# Properties predicted by machine learning for possibly hypothetical materials (not simulated directly)

Formula & Space group & System & Theory & Remark & Result \\
\hline
K8Gd7LuTe16 & P-1 & - & ML-r2SCAN+rVV10 & - & volume 35.8 Å³/atom \\
NiScIO6 & P-31c & - & ML-r²SCAN & - & electron polaron mass 0.87 m_e \\
SrV(CO$_3$)$_2$ & R$\bar{3}$ & - & ML-r2SCAN+U & - & widest phonon gap 322 cm-1 \\
ZnCd7O8 & P3m1 & - & ML-r²SCAN & - & bulk over shear modulus 5.92 \\
Ba$_2$RhGe & P2$_1$/m & - & ML-r²SCAN & - & interband ε2 (1.25 eV) 16.2 \\
LaBeO$_3$ & C2/c & - & ML-r2SCAN+U & - & highest phonon frequency 1010 cm-1 \\
film of X$_1$-La$_2$SiO$_5$ (010) on cubic GaAs (110), coincidence cell 2 & - & - & ML-r2SCAN+rVV10 with HSE06 band edges & - & conduction offset (film less substrate) 1.86 eV \\
SSb2Te4 & R-3m & (10-110) surface & ML-r2SCAN+rVV10 & - & tensile surface stress averaged over directions 0.14 N/m \\
SrCa$_2$ & P6/mmm & - & ML-r²SCAN & - & interband ε2 (0.75 eV) 28.7 \\
Cd$_9$Hg$_6$S$_5$O$_{10}$ & Cc & sulfur-on-cadmium antisite defect (S$_\text{Cd}$) & ML-r2SCAN+rVV10 with HSE06 band edges & further charges may be stable & transition level below conduction band (0/-1) 0.12 eV \\
Sc$_8$AlCu$_{12}$Ir$_6$ & C2/m & - & ML-r²SCAN & - & largest atomic moment 0.170 μB \\
In$_{0.1875}$Al$_{0.8125}$As/InP heterojunction grown on GaAs(001) & - & - & ML-HSE06+SOC & - & estimated second layer's gap 1.43 eV \\